* Pd5Ge4 (space group R-3): ML-r2SCAN, quasi-harmonic to first order r²SCAN orientation-averaged coefficient of linear thermal expansion at 300 K 14.3 ppm/K